a-(SrO)0.531(Al2O3)0.16(SiO2)0.235(Sc2O3)0.074 by ML-HSE06 hybrid DFT (remark: a learned potential made the glass) → predicted energy gap including band tails 5.04 eV
a-Si21Te23S56 (at.%) by ML-HSE06 hybrid DFT (remark: a learned potential made the glass) → predicted band gap (tail states excluded) 2.37 eV